# Learned estimates of DFT results for known or invented materials

Calculations on cubic Rb₂MnFe(CN)₆ (space group Fm3̄m) with ML-DFT-r2SCAN yield a minimum lattice thermal conductivity of 0.81 W m-1 K-1.
Calculations on trigonal Mn₂Pd₃Sb (space group P3̄m1) with ML-DFT-r2SCAN yield a formation energy E_f calculated with spin–orbit coupling (SOC) of -0.4 eV per atom.